Estimates, from a fitted model

For each compound: ML-estimated static dielectric constant ε_s; ML-estimated average volume per atom [Å³]; ML-estimated enthalpy of formation [eV/atom]; ML-estimated bulk modulus [GPa]
Dy3Ga3In2O12 is 12.0 12.5 -2.82 167
SrSn(GeO3)3 is 8.7 14.2 -2.19 104
GeAg6TeO8 is 11.1 14.2 -0.75 91
DyTi0.75Hf0.25TaO6 is 27.2 12.1 -3.47 160
Mo2AlAsO6 is 14.6 12.0 -2.13 106
K2SiO2(OH)2·4H2O is 5.7 10.1 -1.54 25.6
Pr0.99La0.01Sc3B4O12 is 13.4 11.0 -3.37 154
Ba2InNbY0.0252La0.0108O6.054 is 30.2 14.3 -2.96 149
GeC is 10.1 11.9 0.12 198
LuY2O4 is 13.1 14.6 -3.87 147
CaCo0.9016Zn0.0184Al0.16Si1.92O6 is 8.3 11.1 -2.95 121
CsBe4As3 is 12.4 18.5 -0.38 49.8
MnMo2Pb5O11 is 30.4 16.1 -1.65 47.8
Sr3MoO6 is 21.1 14.6 -2.85 112
NiTeSiO6 is 9.1 10.3 -1.81 159
B4Fe3HoO12 (#155) is 14.2 9.8 -2.47 177
I3O11P2Sb5 is 13.8 19.7 -1.53 24.8
Ba3NdNb3O12 is 42.9 14.6 -3.27 110
SrMg3TiGa2N6 is 19.2 12.4 -1.03 125
K2Ta2Al2O9 is 13.2 14.0 -3.07 101
Te0.94W0.06O2 (#92) is 26.3 14.6 -1.19 49.9
Zr2Sb2O7 is 32.9 14.1 -2.68 87
Eu2CdSn2O7 is 16.3 14.0 -2.42 144
Lu3Sc2Al3O12 is 12.9 11.4 -3.76 179